Estimated by a model fitted to DFT

Q: What does estimated r2SCAN+rVV10 give for NiGe(101) [Pnma] on top of Th$_3$N$_4$(0001) [R$\bar{3}$m] (remark: this method failed a lab check: work of separation)?
A: The W$_{sep}$ is 1.77 J/m².

Q: What does estimated r2SCAN+rVV10 give for CoPt(001) [P4/mmm] on top of Pd(111) [Fm$\bar{3}$m]?
A: The W$_{sep}$ is 3.96 J/m².

Task: estimate the estimated r2SCAN+rVV10 result for Fe$_3$Al$_2$Si$_4$(021) [Cmcm] on top of Mo(100) [Im$\bar{3}$m].
Answer: W$_{sep}$ 4.52 J/m²

Task: estimate the estimated r2SCAN+rVV10 result for P63/mcm Hf5Al3N(10-10) on Immm LiC(101) (remark: this method failed a lab check: work of separation).
Answer: W$_{sep}$ 1.16 J/m²

Task: estimate the estimated r2SCAN+rVV10 result for BaAg$_2$(011) [Imma] on top of TiSi$_2$(021) [Cmcm].
Answer: W$_{sep}$ 1.49 J/m²

Q: What does estimated r2SCAN+rVV10 give for InGaSb$_2$(100) [P$\bar{4}$m2] [zincblende (110)] on top of KErTe$_2$(10$\bar{1}$4) [R$\bar{3}$m]?
A: The W$_{sep}$ is 0.48 J/m².

Q: What does estimated r2SCAN+rVV10 give for Hf$_2$Si(101) [I4/mcm] on top of ZrNi$_3$(10$\bar{1}$0) [P6$_3$/mmc]?
A: The W$_{sep}$ is 4.13 J/m².

Q: What does estimated r2SCAN+rVV10 give for CoGe$_2$(201) [Cmce] on top of Cs$_2$S$_3$(010) [Cmc2$_1$] (remark: this method failed a lab check: work of separation)?
A: The W$_{sep}$ is 0.39 J/m².

Q: What does estimated r2SCAN+rVV10 give for I4/mcm Zr2Si(211) on P6/mmm YbSi2(10-11)?
A: The W$_{sep}$ is 2.44 J/m².

Task: estimate the estimated r2SCAN+rVV10 result for TiIr$_3$(100) [Pm$\bar{3}$m] on top of InAs(100) [F$\bar{4}$3m] (remark: this method failed a lab check: work of separation).
Answer: W$_{sep}$ 3.26 J/m²

Q: What does estimated r2SCAN+rVV10 give for Pt(111) [Fm$\bar{3}$m] on top of TaN(10$\bar{1}$1) [P$\bar{6}$m2]?
A: The W$_{sep}$ is 5.37 J/m².

Q: What does estimated r2SCAN+rVV10 give for BN(0001) [P6$_3$/mmc] on top of SrAu$_2$O$_4$(110) [I4$_1$/a]?
A: The W$_{sep}$ is 0.35 J/m².

Task: estimate the estimated r2SCAN+rVV10 result for HfH$_2$(112) [I4/mmm] on top of ZrRh$_3$(100) [Pm$\bar{3}$m].
Answer: W$_{sep}$ 3.91 J/m²

Task: estimate the estimated r2SCAN+rVV10 result for ErMg(111) [Pm$\bar{3}$m] on top of NbRh$_3$(100) [Pm$\bar{3}$m].
Answer: W$_{sep}$ 4.07 J/m²

Task: estimate the estimated r2SCAN+rVV10 result for the interface between CuAu(101) and BaF$_2$(110) (remark: this method failed a lab check: a work of adhesion's change between two substrates).
Answer: W$_{sep}$ 0.44 J/m²

Q: What does estimated r2SCAN+rVV10 give for Pm-3m Ti3AlC(100) on R-3m PdCoO2(01-12)?
A: The W$_{sep}$ is 3.56 J/m².

Q: What does estimated r2SCAN+rVV10 give for P6/mmm TiB2(10-11) on Cmcm YGe(010)?
A: The W$_{sep}$ is 2.71 J/m².

Q: What does estimated r2SCAN+rVV10 give for Rh(111) [Fm$\bar{3}$m] on top of IrO$_2$(110) [P4$_2$/mnm]?
A: The W$_{sep}$ is 2.54 J/m².

Q: What does estimated r2SCAN+rVV10 give for ErMg(111) [Pm$\bar{3}$m] on top of FePd(001) [P4/mmm]?
A: The W$_{sep}$ is 3.37 J/m².

Task: estimate the estimated r2SCAN+rVV10 result for NdTe(100) [Fm$\bar{3}$m] on top of VP(10$\bar{1}$0) [P6$_3$/mmc].
Answer: W$_{sep}$ 1.42 J/m²

Q: What does estimated r2SCAN+rVV10 give for Cr(100) [Im$\bar{3}$m] on top of RuB$_2$(110) [Pmmn]?
A: The W$_{sep}$ is 3.89 J/m².

Task: estimate the estimated r2SCAN+rVV10 result for Al$_2$O$_3$(100) [C2/m] on top of LiAlGe(110) [F$\bar{4}$3m].
Answer: W$_{sep}$ 0.47 J/m²

Q: What does estimated r2SCAN+rVV10 give for Ir(100) [Fm$\bar{3}$m] on top of Cs$_2$PtC$_2$(10$\bar{1}$0) [P$\bar{3}$m1] (remark: this method failed a lab check: work of separation)?
A: The W$_{sep}$ is 0.97 J/m².

Q: What does estimated r2SCAN+rVV10 give for the interface between CoAl(110) and tetragonal zirconia-structured ZrO$_2$(001) (remark: this method failed a lab check: a work of adhesion's change between two substrates)?
A: The W$_{sep}$ is 1.35 J/m².

Q: What does estimated r2SCAN+rVV10 give for SiB$_3$(010) [Imma] on top of InAs(110) [F$\bar{4}$3m]?
A: The W$_{sep}$ is 1.71 J/m².

Q: What does estimated r2SCAN+rVV10 give for CuAu(101) [P4/mmm] on top of NbB$_2$(10$\bar{1}$1) [P6/mmm]?
A: The W$_{sep}$ is 2.57 J/m².

Q: What does estimated r2SCAN+rVV10 give for Pt(100) [Fm$\bar{3}$m] on top of BaNb$_4$O$_6$(001) [P4/mmm]?
A: The W$_{sep}$ is 2.31 J/m².

Q: What does estimated r2SCAN+rVV10 give for TiSe$_2$(0001) [P$\bar{3}$m1] on top of TlSbTe$_2$(11$\bar{2}$0) [R$\bar{3}$m] (remark: this method failed a lab check: work of separation)?
A: The W$_{sep}$ is 0.35 J/m².

Task: estimate the estimated r2SCAN+rVV10 result for YPd$_3$(110) [Pm$\bar{3}$m] on top of Ru(0001) [P6$_3$/mmc].
Answer: W$_{sep}$ 3.56 J/m²

Task: estimate the estimated r2SCAN+rVV10 result for Cu$_2$HgSiSe$_4$(010) [Pmn2$_1$] on top of TlInSe$_2$(100) [I4/mcm].
Answer: W$_{sep}$ 0.3 J/m²

Q: What does estimated r2SCAN+rVV10 give for TaAs(103) [I4$_1$md] on top of MgO$_2$H$_2$(0001) [P$\bar{3}$m1] (remark: this method failed a lab check: work of separation)?
A: The W$_{sep}$ is 0.4 J/m².

Q: What does estimated r2SCAN+rVV10 give for LaH$_2$(110) [Fm$\bar{3}$m] on top of LaFeO$_3$(100) [Pnma] (remark: this method failed a lab check: work of separation)?
A: The W$_{sep}$ is 1.52 J/m².